- GdMgAg in P-62m, Ag migration by the interstitial mechanism, path: the easiest: ML-r2SCAN on a learned potential's paths migration barrier 0.37 eV
- Fr3Ca2At4Cl3 in R3: ML-r2SCAN+rVV10 mean electron effective mass 0.32 m_e
- VSi₂ deposited on AlGaN₂(101̄0): ML-r2SCAN with HSE06 band edges (remark: this method failed a lab check) electron barrier 1.43 eV
- rhombohedral CsNa₂BiF₆ in R3, rhombohedral: ML-DFT (r2SCAN) mean electron effective mass 2.32 m_e
- a-Si₀.₇₈Zr₀.₂₂O₁.₁₀₆N₀.₅₉₆: ML-r2SCAN+rVV10 (remark: a learned potential made the glass) formation energy -2.35 eV/atom
- hexagonal Ni₄In₂O₇ in P6₃/mmc, hexagonal, neutral Va_O, O-rich chemical potentials: ML-DFT (r2SCAN) formation energy 3.49 eV
- hexagonal Zn₆Ag₂Te₃Se₄ in P6₃/m, hexagonal: ML-DFT (r2SCAN) mean linear thermal expansion at 300 K 8.9 ppm/K
- TiPdGe deposited on GaN(0001̄): ML-r2SCAN with HSE06 band edges (remark: this method failed a lab check) electron barrier 0.79 eV
- 1L-WSe₂ in contact with Sc(101̄0): ML-r2SCAN+rVV10 with HSE06 band edges (remark: this method failed a lab check) electron barrier 0.85 eV
- junction between β-AlₓIn₁₋ₓGaO₃ (x = 0.5) and β-AlₓIn₁₋ₓGaO₃ (x = 0.75), pseudomorphic on β-Al₁.₂₅In₀.₂₅Ga₀.₅O₃(001): an ML model of a dielectric-dependent hybrid + SOC (remark: this method failed a lab check) hole barrier from the first layer into the second 0.28 eV
- monoclinic Sr₂Y₂S₅ in P2₁/m, monoclinic, Hᵢ: an ML model of the study of a defect (r2SCAN+rVV10, against HSE06's band edges) (remark: further charges may be stable) defect's formation energy in mid-gap, under the growth that favours it 1.19 eV
- tetragonal LuNiN in P4₂/mmc, tetragonal, (102) surface: ML-DFT (PBEsol) surface energy 1.83 J/m2
- orthorhombic Ag₃AsS₄ in Pmn2₁, orthorhombic: ML-DFT (r2SCAN) (remark: without LO-TO splitting) highest zone-center phonon frequency 387 cm-1
- rhombohedral AlGeSe in R3̄m, rhombohedral, (112̄0) surface: ML-r2SCAN+D4 ionization energy 5.11 eV
- hexagonal LaAlIn₃ in P6₃mc, hexagonal: ML-DFT (r2SCAN) shear modulus 22.1 GPa
- monoclinic Ag₂CoO₅ in C2/c, monoclinic, (001) surface: ML-DFT (r2SCAN) surface energy 0.53 J/m2